* amorphous Ga$_{65}$Ge$_{18}$B$_{11}$Sn$_{6}$ alloy: ML-r²SCAN with HSE06's shift (remark: a learned potential made the glass; this method failed a lab check) estimated Tauc gap energy E$_{T}$ 0.93 eV